Estimates for ideal, clean interfaces

Crystal  Method  Remark  Result
P4/mbm YB4(100) on P-3m1 Ta2C(0001)  estimated r2SCAN+rVV10  -  work per unit area to separate the interface into two free surfaces 3.12 J/m2
film of K(110) on V-terminated SrVO3(001)  estimated r2SCAN+rVV10  this method has passed no lab check, and failed one on pairs that react  reversible work per unit area to separate the interface into two free surfaces 1.16 J/m2
P63/mmc Ru2B3(10-12)/P63/mmc PdTe(10-11)  estimated r2SCAN+rVV10  -  work per unit area to separate the interface into two free surfaces 2.48 J/m2
Fm-3m Th(111)/I4/mcm TiSb2(112)  estimated r2SCAN+rVV10  -  work per unit area to separate the interface into two free surfaces 2.31 J/m2
P6/mmm MgB2(10-10) on F-43m NdPdBi(110)  estimated r2SCAN+rVV10  this method failed a lab check: work of separation  work per unit area to separate the interface into two free surfaces 2.51 J/m2
P-31c Ti3O(10-10)/I4/mcm Ir3Si(101)  estimated r2SCAN+rVV10  -  work per unit area to separate the interface into two free surfaces 4.88 J/m2
R-3m CuAlO2(01-12)/P4/nmm LaOF(001)  estimated r2SCAN+rVV10  -  work per unit area to separate the interface into two free surfaces 1.12 J/m2
I41md NbAs(101) on I-42d CuInTe2(103)  estimated r2SCAN+rVV10  this method failed a lab check: work of separation  work per unit area to separate the interface into two free surfaces 1.77 J/m2
Pnma Sr2Ge(001) on Fm-3m CaS(100)  estimated r2SCAN+rVV10  -  work per unit area to separate the interface into two free surfaces 0.6 J/m2
P21/m Zn3Mo2O9(001)/R-3m RbTmS2(0001)  estimated r2SCAN+rVV10  -  work per unit area to separate the interface into two free surfaces 0.5 J/m2
C2/m Ni3Sn4(100) on P6/mmm YSi2(11-20)  estimated r2SCAN+rVV10  -  work per unit area to separate the interface into two free surfaces 2.58 J/m2
F-43m ZnSe(110) on Fm-3m Na2S(110)  estimated r2SCAN+rVV10  -  work per unit area to separate the interface into two free surfaces 0.47 J/m2
film of Pb(111) on KBr(110)  estimated r2SCAN+rVV10  this method failed a lab check: a work of adhesion's change between two substrates  reversible work per unit area to separate the interface into two free surfaces 0.3 J/m2
Pm-3m Pd3Sn(111) on P-6m2 MoC(10-10)  estimated r2SCAN+rVV10  -  work per unit area to separate the interface into two free surfaces 3.23 J/m2
I4/mcm Ta2Ni(211) on C2/m Zn2V2O7(110)  estimated r2SCAN+rVV10  this method failed a lab check: work of separation  work per unit area to separate the interface into two free surfaces 3.19 J/m2
Fddd TiSi2(111)/I4/m Zr5Te4(110)  estimated r2SCAN+rVV10  -  work per unit area to separate the interface into two free surfaces 1.18 J/m2